Machine-learning estimates, not calculations

ML-r2SCAN+rVV10 predicts that a CsGeI<sub>3</sub>(11-20) [R3m]/Ge<sub>3</sub>N<sub>4</sub>(10-10) [P31c] junction has an ideal work of separation (W<sub>sep</sub>) of 0.65 J/m2.